| Crystal | Space group | Theory | Strongest IR peak position [1/cm] |
|---|---|---|---|
| nickel metasilicate | No. 51 | ML-PBEsol+U | 880 |
| Sr3LaZnRuO8 | Amm2 | ML-r2SCAN+rVV10 and r2SCAN | 389 |
| Ca4CoSO8 | No. 65 | ML-r2SCAN+U and HSE06 | 569 |
| Cd2CoCuF8 | No. 65 | ML-r2SCAN+U and HSE06 | 390 |
| Li2NpNbO6 | P4mm | ML-r²SCAN | 428 |
| Ba10Ca3Fe2I23O4 | P-3m1 | ML-r2SCAN+rVV10 and HSE06 | 415 |
| Sr2InO3Br | No. 205 | ML-r²SCAN | 356 |
| Li2PaNbO6 | P2 | ML-r²SCAN | 449 |